Surrogate-model predictions

Cu (001) in contact with Sr-terminated orthorhombic perovskite-type SrZrO₃ (010) / estimated r²SCAN+rVV10 (remark: this method failed a lab check: a work of adhesion's change between two substrates) / separation work 1.03 J/m^2
Ti₈C₅ (01-12) on Ta₂C (10-10) / estimated r²SCAN+rVV10 / ideal work of separation (W_sep) 4.42 J/m^2